Estimates from a network trained on simulations for materials that may not exist.

At the ML-HSE06 with spin–orbit coupling level, Al0.5Ga0.5As0.625P0.375/AlAs grown on Al0.375Ga0.625As(001) (remark: this method failed a lab check) shows an electron barrier from the first layer into the second of -0.08 eV. At the ML-HSE06 with spin–orbit coupling level, In0.25Al0.75P/Al0.375Ga0.625As grown on InP(001) (remark: this method failed a lab check) shows an electron barrier from the first layer into the second of 0.12 eV. At the ML-HSE06 with spin–orbit coupling level, Al0.0625Ga0.9375Sb/Al0.6875Ga0.3125Sb grown on GaSb(001) (remark: this method failed a lab check) shows an electron barrier from the first layer into the second of 0.42 eV. According to ML-HSE06 with spin–orbit coupling, Al0.5625Ga0.4375N/Mg0.125Zn0.875O grown on GaN(10−10) (remark: this method failed a lab check) has an electron barrier from the first layer into the second of -0.79 eV. According to ML-HSE06 with spin–orbit coupling, In0.625Al0.375As/Al0.4375Ga0.5625As0.125Sb0.875 on GaSb(001) (remark: this method failed a lab check) has an electron barrier from the first layer into the second of 0.73 eV. At the ML-HSE06 with spin–orbit coupling level, AlAs0.6875Sb0.3125/InAs0.4375P0.5625 grown on InP(110) (remark: this method failed a lab check) shows an electron barrier from the first layer into the second of -0.71 eV. According to ML-HSE06 with spin–orbit coupling, In0.5Al0.5As/In0.5Ga0.5As on Ge(110) (remark: this method failed a lab check) has an electron barrier from the first layer into the second of -0.31 eV. At the ML-HSE06 with spin–orbit coupling level, Cd0.125Mg0.875S/MgSe grown on GaAs(110) (remark: this method failed a lab check) shows an electron barrier from the first layer into the second of 0.12 eV. According to ML-HSE06 with spin–orbit coupling, GaAs0.0625Sb0.9375/GaAs0.5625P0.4375 grown on GaSb(001) (remark: this method failed a lab check) has an electron barrier from the first layer into the second of -0.44 eV. At the ML-HSE06 with spin–orbit coupling level, Hg0.3125Mg0.6875Se/In0.5Ga0.5As0.1875P0.8125 on InP(001) (remark: this method failed a lab check) shows an electron barrier from the first layer into the second of 0.16 eV. At the ML-HSE06 with spin–orbit coupling level, Al0.125Ga0.875As/Si0.125Ge0.875 on GaAs(110) (remark: this method failed a lab check) shows an electron barrier from the first layer into the second of -0.09 eV. According to ML-HSE06 with spin–orbit coupling, In0.5625Al0.0625Ga0.375As/Al0.25Ga0.75P0.0625Sb0.9375 grown on InP(001) (remark: this method failed a lab check) has an electron barrier from the first layer into the second of 0.90 eV. At the ML-HSE06 with spin–orbit coupling level, Si0.5Ge0.5/Si0.25Ge0.75 on Si(001) (remark: this method failed a lab check) shows an electron barrier from the first layer into the second of 0.10 eV. According to ML-HSE06 with spin–orbit coupling, Si0.34375Ge0.65625/Si on Ge(110) (remark: this method failed a lab check) has an electron barrier from the first layer into the second of -0.40 eV. According to ML-HSE06 with spin–orbit coupling, In0.625Ga0.375As/InAs0.3125P0.4375Sb0.25 grown on GaAs(001) (remark: this method failed a lab check) has an electron barrier from the first layer into the second of 0.12 eV. According to ML-HSE06 with spin–orbit coupling, InAs/GaAs0.875Sb0.125 grown on InP(001) (remark: this method failed a lab check) has an electron barrier from the first layer into the second of 0.35 eV.